Estimated by a model fitted to DFT

Calculations on the Sr-on-Zn substitution immediately neighbouring substitutional Cl on the Te site in zinc-blende ZnTe with ML-predicted HSE06 (remark: shallow levels aren't counted) yield a +1/-1 charge-state transition energy above the VBM of 1.73 eV. Calculations on Ge on Zr's site next to Mo on Zr's site in monoclinic ZrO2 (space group P21/c) with ML-predicted HSE06 (remark: shallow levels aren't counted) yield a thermodynamic charge transition level (0/-2) from the valence band of 3.72 eV. With estimated HSE06, we obtain for the Mg_Hf-V_Zr pair in HfZrO4 (space group Pc) (an ordered alloy) (remark: shallow levels aren't counted) an energy of the -2/-3 transition above the valence band top of 2.01 eV. With surrogate HSE06, we obtain for O on Zr's site next to a vacancy of Si in ZrSiO4 (space group I41/amd) (remark: shallow levels aren't counted) a position of the +2/+1 level above the VBM of 0.77 eV. Calculations on interstitial Cr next to interstitial Si in diamond cubic Si (space group Fd-3m) with ML-estimated HSE06 (remark: shallow levels aren't counted) yield a +2/+1 level, VBM-referenced of 0.07 eV. With ML-predicted HSE06, we obtain for the first-neighbour pair formed by the Mg_W substitutional defect and the F_i defect in bulk 2H-WS2 (remark: shallow levels aren't counted) a -3/-4 level, VBM-referenced of 1.51 eV. Calculations on the 1NN complex of Lu at a site normally held by La with an interstitial Co atom in hexagonal La2O3 with surrogate HSE06 (remark: shallow levels aren't counted) yield an energy of the 0/-1 transition above the valence band top of 4.7 eV. With estimated HSE06, we obtain for the Y-on-Al substitution in the first coordination shell of a single Co interstitial in wurtzite AlN (space group P63mc) (remark: shallow levels aren't counted) a transition level for 0/-1 relative to the VBM of 5.1 eV.